Calculated results with some random noise added

When migration of the C_O–Vac_O pair in bixbyite Sc₂O₃ (net charge 0) is calculated with approximate DFT (r2SCAN), the 3D migration energy barrier E_m is 2.54 eV.